Values estimated by a neural network for real and hypothetical materials

formula & symmetry & case & theory & remark & result \\
\hline
LiB$_{12}$ & R$\bar{3}$m, #166 & neutral Va$_{B}$, B-rich limit & ML-r²SCAN & - & ΔE$_{f}$ 2.4 eV \\
Pb$_{3}$SnO$_{8}$ & P3$_{2}$21, #154 & - & ML-r²SCAN & - & electron effective mass 0.3 m0 \\
Zn$_{5}$Hf$_{3}$F & I4/mcm, #140 & - & ML-r²SCAN & - & modulus of rigidity (G) 61 GPa \\
Ta3In5GeO13 & Pmmn & - & ML-r²SCAN & - & predicted bandgap 1.1 eV \\
ZrSe$_{2}$ monolayer/ZrTe$_{2}$ interface & - & - & ML-r2SCAN+rVV10 & - & unrelaxed work of adhesion 0.2 J/m² \\
a-Ga$_{14}$Sb$_{31}$Se$_{55}$ & - & - & ML-r²SCAN & a learned potential made the glass & static relative permittivity 25 \\
monolayer WSi2N4 on TaC(100) & - & - & ML-r2SCAN+rVV10 & - & unrelaxed work of adhesion 0.4 J/m² \\
Cmcm Ta3N5(001) on P63/mmc MoTe2(0001) & - & - & ML-r2SCAN+rVV10 with HSE06 band edges & - & hole barrier from the film into the substrate 0.1 eV \\